A fitted model's guesses

We ran ML-DFT-HSE06 on amorphous Ge12Te88 (remark: a learned potential made the glass) and found that its estimated band gap (tail states excluded) is 1.19 eV.